# Learned estimates of DFT results for real and hypothetical materials

Compound; Space group; System; Theory; Remark; Result
Cs2SeCl4; I4/mmm; -; ML-r2SCAN+rVV10 shifted to the HSE06 gap; -; predicted onset energy in excess of the band gap E_g 0.78 eV
CsEuBrCl2; P4/mbm; -; ML-r2SCAN+rVV10; -; DOS effective mass m_d* of the conduction band 0.4 m₀
SrAu3(PO4)3; Imma; -; ML-r2SCAN+U shifted to the HSE06 gap; -; direct-transition absorption onset at α = 1 × 10⁴ cm⁻¹ 2.2 eV
LaMg2GeSb; P4/nmm; -; ML-r²SCAN; -; width of the hyperbolic region 0.03 eV
PbO; P4/nmm; As on Pb's site; ML-HSE06; further charges may be stable; (+1/0) CTL below the CBM 0.1 eV
Ba2S; P-3m1; -; ML-r2SCAN+rVV10; -; interband imaginary permittivity ε″ at 2 eV 2.4
PbAsF5; Pbcm; -; ML-r²SCAN; -; highest zone-center longitudinal optical phonon frequency 606 cm-1
Ni6PtP; Fm-3m; -; ML-r²SCAN; -; D(E_F) 1.0 per eV per atom